Estimates for ideal, clean interfaces

With estimated r²SCAN+rVV10, we obtain for a WC(101̄0) (P6̄m2)/PtGe(001) (Pnma) junction a work per unit area to separate the interface into two free surfaces of 2.7 J/m2.